# Machine-learning estimates for known or invented materials (not calculations)

## low-temperature Ag7PS6 argyrodite, terbium-for-silver substitution
ML-HSE results
remark: further charges may be stable; 4f levels left out
(+1/0) level relative to the valence band maximum: 1.7 eV

## CuIr2Ce(210) (#225)
ML-r²SCAN results
work function φ: 3.5 eV

## CaSrS2 (#227)
ML-HSE results
estimated band gap Eg: 3.4 eV

## TaInBaO5 (#15), oxygen interstitial
ML-HSE results
remark: further charges may be stable
(0/-1) level relative to the valence band maximum: 2.3 eV

## LiNaB14 (#74), sodium vacancy
ML-HSE results
remark: further charges may be stable
(+1/0) level relative to the valence band maximum: 0.3 eV

## amorphous SiO2/HfO2 with a mixed-oxide dipole layer (75% Ag, 25% Ho)
ML-r²SCAN results
remark: a learned potential made the glass; this method failed a lab check; the HfO2 is largely crystalline
Vt shift: -0.88 V

## Mo2MnFe3 (P63/mmc)
ML-r²SCAN results
formation enthalpy: 0.2 eV atom⁻¹

## Na16AlTe3As5 (P321)
ML-r²SCAN results
mean κ_lat at 300 K with no phonon–isotope scattering (r2SCAN phonon BTE): 0.7 W/m-K

## Li15PaTiO12 (Cm)
ML-PBEsol+U results
ε(0): 11

## stannite Cu2CdGeTe4 (001) contacted by cubic TiN (100)
ML-r²SCAN+rVV10 with HSE06 band edges results
remark: this method failed a lab check
electron injection barrier: 0.0 eV

## TlHRuO4(010) (#14), from the bulk band edges
ML-r²SCAN results
ionisation energy: 5.9 eV

## PtSr3LiO6 (#167)
ML-r²SCAN results
ωp: 1.1 eV